Surrogate-model predictions

tin(100) [I4_1/amd]/CaCd2Sb2(01-11) [P-3m1] junction
functional: ML-predicted r2SCAN+rVV10
remark: this method failed a lab check: work of separation
work of separation: 0.7 J/m²

nickel carbide (11-23) [R-3c]/aluminum(100) [Fm-3m] junction
functional: ML-predicted r2SCAN+rVV10
work of separation: 3.8 J/m²

iridium triphosphide (100) [Im-3]/calcium sulfide (100) [Fm-3m] junction
functional: ML-predicted r2SCAN+rVV10
work of separation: 0.5 J/m²

vanadium nitride (100) [Fm-3m]/alumina(100) [C2/m] junction
functional: ML-predicted r2SCAN+rVV10
remark: this method failed a lab check: work of separation
work of separation: 2 J/m²

iron(100) [Im-3m]/tantalum dioxide (100) [P4_2/mnm] junction
functional: ML-predicted r2SCAN+rVV10
work of separation: 2.4 J/m²

Pm-3m PrB6(111) on Fm-3m Na2Te(111)
functional: ML-predicted r2SCAN+rVV10
remark: this method failed a lab check: work of separation
work of separation: 0.4 J/m²

scandium trialuminide (100) [Pm-3m]/VIr3(110) [Pm-3m] junction
functional: ML-predicted r2SCAN+rVV10
work of separation: 5.3 J/m²

magnesium(10-10) [P6_3/mmc]/molybdenum disilicide (001) [I4/mmm] junction
functional: ML-predicted r2SCAN+rVV10
work of separation: 2.1 J/m²

TmAu(110) [Pm-3m]/LiPb(11-20) [R-3m] junction
functional: ML-predicted r2SCAN+rVV10
work of separation: 1.7 J/m²

I4/mcm Mo2B(211) on Cmcm ZrSi2(010)
functional: ML-predicted r2SCAN+rVV10
work of separation: 4.3 J/m²

LaZn5(11-21) [P6/mmm]/vanadium(110) [Im-3m] junction
functional: ML-predicted r2SCAN+rVV10
work of separation: 3.2 J/m²

zirconium(10-11) [P6_3/mmc]/IrGe4(10-11) [P3_121] junction
functional: ML-predicted r2SCAN+rVV10
work of separation: 3.6 J/m²

P63/mmc AuSn(0001) on Fm-3m CaTe(100)
functional: ML-predicted r2SCAN+rVV10
remark: this method failed a lab check: work of separation
work of separation: 0.9 J/m²

lanthanum(111) in contact with α-silicon nitride-type silicon nitride (10−10)
functional: ML-predicted r2SCAN+rVV10
remark: this method failed its lab check
work of separation: 3.4 J/m²

lanthanum yttrium oxide (100) [Pnma]/LiAlGe(110) [F-43m] junction
functional: ML-predicted r2SCAN+rVV10
work of separation: 1.7 J/m²

PaAs2(001) [P4/nmm]/indium phosphide (110) [F-43m] junction
functional: ML-predicted r2SCAN+rVV10
remark: this method failed a lab check: work of separation
work of separation: 1.1 J/m²

Ta2AlC(0001) [P6_3/mmc]/Ba2NF(0001) [R-3m] junction
functional: ML-predicted r2SCAN+rVV10
remark: this method failed a lab check: work of separation
work of separation: 1.4 J/m²

BaPd(010) [Cmcm]/tetrairon nitride (110) [Pm-3m] junction
functional: ML-predicted r2SCAN+rVV10
work of separation: 1.7 J/m²

niobium monoboride (010) [Cmcm]/hafnium diboride (10-11) [P6/mmm] junction
functional: ML-predicted r2SCAN+rVV10
work of separation: 4.2 J/m²

P4mm BaTiO3(100) on P-43m Cu3NbS4(100)
functional: ML-predicted r2SCAN+rVV10
work of separation: 1 J/m²

Pm-3m ThTe(110) on P-6m2 MoC(11-20)
functional: ML-predicted r2SCAN+rVV10
work of separation: 2.8 J/m²

palladium(111) in contact with niobium disilicide (11−21)
functional: ML-predicted r2SCAN+rVV10
remark: this method has passed no lab check, and failed one on pairs that react
work of separation: 4.5 J/m²

zirconium silicon sulfide (001) [P4/nmm]/BaAu2P4(001) [Fddd] junction
functional: ML-predicted r2SCAN+rVV10
remark: this method failed a lab check: work of separation
work of separation: 0.5 J/m²

Co2FeSi(111) [Fm-3m]/LaMg(110) [Pm-3m] junction
functional: ML-predicted r2SCAN+rVV10
work of separation: 3.3 J/m²

SrBiO3(010) [P2_1/c]/cadmium sulfide (110) [F-43m] junction
functional: ML-predicted r2SCAN+rVV10
work of separation: 1.1 J/m²

Pm-3m Ti3AlN(110) on Fm-3m Ba2MgWO6(111)
functional: ML-predicted r2SCAN+rVV10
remark: this method failed a lab check: work of separation
work of separation: 2.3 J/m²

P42/mnm CrO2(101) on Fm-3m ScB12(111)
functional: ML-predicted r2SCAN+rVV10
work of separation: 3.3 J/m²

barium nickelate (10-10) [P6_3/mmc]/beryllium oxide (0001)B [P6_3mc] junction
functional: ML-predicted r2SCAN+rVV10
work of separation: 1.3 J/m²

Cu3VS4(100) [P-43m]/silver(III) oxide (010) [Fdd2] junction
functional: ML-predicted r2SCAN+rVV10
work of separation: 1.6 J/m²

Pna21 LiB3O5(100) on I41/a BaWO4(101)
functional: ML-predicted r2SCAN+rVV10
work of separation: 0.9 J/m²

AuSn4(110) [Ccce]/zinc tungstate (111) [P2/c] junction
functional: ML-predicted r2SCAN+rVV10
remark: this method failed a lab check: work of separation
work of separation: 0.4 J/m²

R-3 NaBiO3(0001) on R-3c CaCO3(10-14)
functional: ML-predicted r2SCAN+rVV10
work of separation: 0.6 J/m²